interface of SrZrO3 with BaZrxSn1−xO3 (x = 0.5), strained to SrTiO3 (001) by an ML model of a dielectric-dependent hybrid+SOC (remark: this method failed a lab check) -> Ev(SrZrO3) - Ev(BaZr0.5Sn0.5O3) 0.13 eV
interface of BaSnO3 with SrTixGe1−xO3 (x = 0.75), strained to K0.5Ag0.5NbO3 (001) by an ML model of a dielectric-dependent hybrid+SOC (remark: this method failed a lab check) -> Ev(BaSnO3) - Ev(SrTi0.75Ge0.25O3) -0.84 eV
interface of LaxBi1−xInO3 (x = 0.5) with LaxY1−xLuO3 (x = 0.5), strained to KTaO3 (001) by an ML model of a dielectric-dependent hybrid+SOC (remark: this method failed a lab check) -> Ev(La0.5Bi0.5InO3) - Ev(La0.5Y0.5LuO3) 0.30 eV
interface of PbTixGe1−xO3 (x = 0.25) with LaxBi1−xAlO3 (x = 0.5), strained to SrTiO3 (001) by an ML model of a dielectric-dependent hybrid+SOC (remark: this method failed a lab check) -> Ev(PbTi0.25Ge0.75O3) - Ev(La0.5Bi0.5AlO3) 0.73 eV
interface of β-AlBiO3 with β-(InxGa1−x)2O3 (x = 0.125), strained to β-Al0.5In0.25Ga1.25O3 (−201) by an ML model of a dielectric-dependent hybrid+SOC (remark: this method failed a lab check) -> Ev(β-AlBiO3) - Ev(β-In0.25Ga1.75O3) 0.82 eV
interface of SrZrxTi1−xO3 (x = 0.5) with SrTiO3, strained to Ba0.5Pb0.5TiO3 (001) by an ML model of a dielectric-dependent hybrid+SOC (remark: this method failed a lab check) -> Ev(SrZr0.5Ti0.5O3) - Ev(SrTiO3) -0.53 eV
interface of β-Al0.25In0.25Ga1.5O3 with β-Sc1.25In0.5Ga0.25O3, strained to β-Al0.5Ga1.5O3 (010) by an ML model of a dielectric-dependent hybrid+SOC (remark: this method failed a lab check) -> Ev(β-Al0.25In0.25Ga1.5O3) - Ev(β-Sc1.25In0.5Ga0.25O3) -0.07 eV
interface of β-AlGaO3 with β-In2O3, strained to β-Al1.25Ga0.75O3 (001) by an ML model of a dielectric-dependent hybrid+SOC (remark: this method failed a lab check) -> Ev(β-AlGaO3) - Ev(β-In2O3) -0.62 eV